ML-HSE06 with spin–orbit coupling predicts that a ZnO/AlxGa1−xN (x = 0.4375) heterostructure grown on ZnO(10−10) (remark: this method failed a lab check) has a conduction-band edge of Al0.4375Ga0.5625N above that of ZnO of 0.7 eV.

ML-r2SCAN predicts that Dy2O2Se (P-3m1) (remark: without LO-TO splitting) has an ω_max(Γ) of 455 cm-1.